ML estimates for known or invented materials (not simulated directly):

| Formula | Theory | Remark | Work of separation [J/m2] |
|---|---|---|---|
| Nb5N6(10-10) (P6_3/mcm)/WB2(0001) (P6_3/mmc) junction | ML-r²SCAN+rVV10 | this method failed a lab check | 4.53 |
| ZrB2(0001) (P6/mmm)/ScB2(0001) (P6/mmm) junction | ML-r²SCAN+rVV10 | this method failed a lab check | 6.96 |
| HoHg(110) (Pm-3m)/TiO2(101) (P4_2/mnm) junction | ML-r²SCAN+rVV10 | this method failed a lab check | 2.35 |
| Y3Ge5(010) (Fdd2)/Ni(100) (Fm-3m) junction | ML-r²SCAN+rVV10 | this method failed a lab check | 3.25 |
| Ni2In3(0001) (P-3m1)/NaErS2(10-14) (R-3m) junction | ML-r²SCAN+rVV10 | this method failed a lab check | 0.73 |
| P63mc ZnO(0001)A on Fm-3m SnO2(111), fit 2 | ML-r²SCAN+rVV10 | this method failed a lab check | 1.94 |
| P63/mcm Zr5Ge3(10-10) on R3m MoS2(0001) | ML-r²SCAN+rVV10 | this method failed a lab check | 1.94 |
| F-43m AgI(110) on R3m BaTiO3(11-20) | ML-r²SCAN+rVV10 | this method failed a lab check | 0.51 |
| TaS3(10-2) (P2_1/m)/Ru(0001) (P6_3/mmc) junction, fit 2 | ML-r²SCAN+rVV10 | this method failed a lab check | 1.89 |
| P-62m Pt2Ge(10-10) on I4/mmm NbGa3(112) | ML-r²SCAN+rVV10 | this method failed a lab check | 3.15 |
| Ti5Si4(001) (P4_12_12)/Nb2O5(111) (C2/c) junction | ML-r²SCAN+rVV10 | this method failed a lab check | 2.42 |
| ZrSi2(010) (Cmcm)/CuAlO2(11-20) (R-3m) junction | ML-r²SCAN+rVV10 | this method failed a lab check | 1.89 |
| Sb(0001) (R-3m)/Ca4P2O(001) (I4/mmm) junction, fit 2 | ML-r²SCAN+rVV10 | this method failed a lab check | 0.50 |
| Ca(100) (Fm-3m)/SrPd5(10-10) (P6/mmm) junction | ML-r²SCAN+rVV10 | this method failed a lab check | 3.48 |
| YPt2(100) (Fd-3m)/Cu(110) (Fm-3m) junction, fit 3 | ML-r²SCAN+rVV10 | this method failed a lab check | 3.11 |
| P63/mmc Ta2GaC(0001) on Pbcn W2C(010) | ML-r²SCAN+rVV10 | this method failed a lab check | 5.77 |
| R-3m KTbS2(0001) on Fm-3m LaBi(100) | ML-r²SCAN+rVV10 | this method failed a lab check | 0.23 |
| WC(10-11) (P-6m2)/GdNbO4(110) (C2/c) junction | ML-r²SCAN+rVV10 | this method failed a lab check | 1.86 |
| ErAs(100) (Fm-3m)/Cu2ZnGeTe4(100) (I-4) junction, fit 2 | ML-r²SCAN+rVV10 | this method failed a lab check | 0.56 |
| Pnma NiGe(101) on F-43m CuI(110) | ML-r²SCAN+rVV10 | this method failed a lab check | 0.96 |
| KBr(100) (Fm-3m)/Ag2GeS3(100) (Cmc2_1) junction | ML-r²SCAN+rVV10 | this method failed a lab check | 0.24 |
| PbSe(110) (Fm-3m)/SrTiO3(110) (Pm-3m) junction | ML-r²SCAN+rVV10 | this method failed a lab check | 0.63 |
| Ru5Si3(110) (Pbam)/PrHg(110) (Pm-3m) junction | ML-r²SCAN+rVV10 | this method failed a lab check | 3.29 |
| RuGa2(001) (Fddd)/SnCl2(0001) (R3m) junction, fit 2 | ML-r²SCAN+rVV10 | this method failed a lab check | 0.43 |
| Ni(100) (Fm-3m)/CaCd2P2(0001) (P-3m1) junction | ML-r²SCAN+rVV10 | this method failed a lab check | 2.26 |
| Li(110) (Im-3m)/Mg3Sb2(10-11) (P-3m1) junction | ML-r²SCAN+rVV10 | this method failed a lab check | 0.99 |
| LaZn(100) (Pm-3m)/NdCd(110) (Pm-3m) junction | ML-r²SCAN+rVV10 | this method failed a lab check | 2.16 |
| ZrRu(100) (Pm-3m)/TiRe(110) (Pm-3m) junction | ML-r²SCAN+rVV10 | this method failed a lab check | 4.98 |
| SrO(100) (Fm-3m)/Cu2ZnSnS4(001) (I-4) junction | ML-r²SCAN+rVV10 | this method failed a lab check | 1.11 |
| BaTiO3(110) (P4mm)/Sc5Si3(10-10) (P6_3/mcm) junction | ML-r²SCAN+rVV10 | this method failed a lab check | 2.44 |
| Si(110) (Fd-3m)/InSe(0001) (P6_3/mmc) junction | ML-r²SCAN+rVV10 | this method failed a lab check | 0.49 |
| GaN(10-10) (P6_3mc)/Mo(100) (Im-3m) junction | ML-r²SCAN+rVV10 | this method failed a lab check | 3.30 |